Estimates from a network trained on simulations for known or invented materials (not calculations):

IrVNb$_{2}$ (#131) was studied in ML-r²SCAN, where its interband imaginary permittivity ε″ at 0.75 eV equals 77.
GaAl$_{4}$Au$_{3}$Sc$_{2}$ (#115) was studied in ML-r²SCAN, where its interband imaginary permittivity ε″ at 0.75 eV equals 37.5.
BaNi5 (P6/mmm) was studied in ML-r²SCAN, where its interband imaginary permittivity ε″ at 0.75 eV equals 44.0.
Ba3La4Te8 (C2/m) was studied in ML-r2SCAN+rVV10, where its interband imaginary permittivity ε″ at 0.75 eV equals 0.85.
OsRuAs (#189) was studied in ML-r²SCAN, where its interband imaginary permittivity ε″ at 0.75 eV equals 44.0.
Zn15CoTe6Rh19 (Immm) was studied in ML-r²SCAN, where its interband imaginary permittivity ε″ at 0.75 eV equals 37.9.
Within ML-r²SCAN, Ga$_{4}$InCu$_{3}$Ca$_{2}$ (#115) is found to have an interband imaginary permittivity ε″ at 0.75 eV of 32.5.
Within ML-r²SCAN, AgIrZrIn (#216) is found to have an interband imaginary permittivity ε″ at 0.75 eV of 26.8.
Within ML-r²SCAN, KMn$_{15}$Al$_{6}$Ge$_{3}$Ir$_{2}$ (#156) is found to have an interband imaginary permittivity ε″ at 0.75 eV of 34.1.
TiRh2Ir (P4/mmm) was studied in ML-r²SCAN, where its interband imaginary permittivity ε″ at 0.75 eV equals 35.9.
Within ML-r2SCAN+rVV10, PdSe2 (P-3m1) is found to have an interband imaginary permittivity ε″ at 0.75 eV of 46.4.
PdLaGe$_{2}$ (#166) was studied in ML-r²SCAN, where its interband imaginary permittivity ε″ at 0.75 eV equals 31.2.
MgY$_{2}$Si$_{7}$ (#115) was studied in ML-r²SCAN, where its interband imaginary permittivity ε″ at 0.75 eV equals 58.
Within ML-r²SCAN, Pt$_{3}$SrAs (#107) is found to have an interband imaginary permittivity ε″ at 0.75 eV of 31.9.
Within ML-r²SCAN, Sn$_{3}$Pt$_{4}$Ca$_{2}$As (#115) is found to have an interband imaginary permittivity ε″ at 0.75 eV of 49.4.
Within ML-r²SCAN, CeGe2Rh2 (#139) is found to have an interband imaginary permittivity ε″ at 0.75 eV of 44.5.